Learned estimates of DFT results for known or invented materials (not calculations):

Fe$_4$Ni$_4$SbSn$_3$Ti$_3$Tl (P4mm) was studied in ML-DFT-r2SCAN, where its elastic stiffness C12 equals 69 GPa.
Ca$_8$Sr$_2$Zn (C2/m) was studied in ML-DFT-r2SCAN, where its Pugh ratio (K/G) equals 2.3.
Within ML-r²SCAN+rVV10, Ra$_2$S$_4$Sn(010) surface (P2$_1$/c) is found to have an average surface stress (f$_{xx}$ + f$_{yy}$)/2 (positive in tension) of 0.2 N/m.
Within ML-DFT-r2SCAN, F$_8$HgLi$_2$Pt (C2/m) is found to have a splitting of the top two valence bands of 0.20 eV.
Within ML-r²SCAN+U, FFe$_3$NiO$_5$ (P2$_1$) is found to have a splitting between the lowest CB and the next like-spin CB of 0.0 eV.
Within ML-DFT-r2SCAN, Pt$_4$Rh (I4/m) is found to have an ε′(633 nm) of -25.
The (0001) surface of CaMnWO6 (P312) (from the bulk band edges) was studied in ML-DFT-HSE06, where its E$_{vac}$ − E$_{CBM}$ equals 2.5 eV.
BeO$_6$Pd$_2$Ti$_2$ (C2/m) was studied in ML-r²SCAN+rVV10, where its opaque-surface solar absorptance α$_{sol}$ equals 66 %.
BCu2PuAu2S2 (P4mm) was studied in ML-DFT-r2SCAN, where its volume magnetization μ$_{0M}$ equals 0.06 T.
Li2Tl2SiTe4 (Fmm2) was studied in ML-DFT-HSE06, where its predicted band gap with SOC equals 1.1 eV.
SrMo2Si2C (P4/mmm) was studied in ML-DFT-r2SCAN, where its interband ε$_2$ at 5 eV equals 9.
Within ML-DFT-r2SCAN, C$_2$F$_2$LaLuN$_4$ (P4bm) is found to have a splitting of the top two valence bands of 0.09 eV.
Within ML-DFT-r2SCAN, strontium selenate (Cmcm) is found to have a splitting of the top two valence bands of 0.00 eV.
Within ML-DFT-r2SCAN, Nb$_2$PdTa$_2$ (I4/mmm) is found to have a speed of sound (longitudinal) of 4.7 km/s.
Within ML-DFT-r2SCAN, AuMg$_4$Rh$_3$ (I4/mmm) is found to have a Young's modulus of elasticity of 158 GPa.
LiSnGe3N5 (P63mc) was studied in ML-r²SCAN+rVV10 and r²SCAN, where its max. thickness-mode k² equals 3.3 %.
Within ML-DFT-r2SCAN, PRh$_5$V (P4/mmm) is found to have a lowest plasma frequency ω$_p$ of 4.0 eV.
Within ML-DFT-r2SCAN, Nb$_3$V$_2$W$_3$ (Immm) is found to have a wavelength at the reflectance minimum of 420 nm.
dicalcium silicate (P2$_1$/c) was studied in ML-DFT-r2SCAN, where its vibrational frequency with the highest IR intensity equals 909 cm⁻¹.
Within ML-DFT-r2SCAN, Lu$_7$O$_{32}$SbTa$_8$(30-1) surface (C2) is found to have an average surface stress (f$_{xx}$ + f$_{yy}$)/2 (positive in tension) of 1.9 N/m.
B$_8$InTa$_4$ (P6$_3$/mmc) was studied in ML-DFT-r2SCAN, where its reflectance (λ = 650 nm) equals 57 %.
Within ML-DFT-r2SCAN, Au$_3$La$_4$Rh$_6$Sr$_2$Zn$_6$ (Cmcm) is found to have a reflectance (λ = 450 nm) of 52 %.
Within ML-r²SCAN+U, BaF$_7$V$_2$ (P2$_1$/c) is found to have a total magnetic moment per atom of 0.48 μ_B/atom.
Ca$_2$MgO$_6$Pt (Fm-3m) was studied in ML-DFT-r2SCAN, where its opaque-surface solar absorptance α$_{sol}$ equals 72 %.